Machine-learning estimates, not calculations

cubic FeNi$_{3}$(111) covered by fluorite-type PtIn$_{2}$(111) was studied in surrogate r²SCAN+rVV10, where its work of separation equals 2.4 J/m².
Within surrogate r²SCAN+rVV10, cubic MgAl$_{2}$O$_{4}$(110) covered by cubic ThO$_{2}$(110) is found to have a work of separation of 1.53 J/m².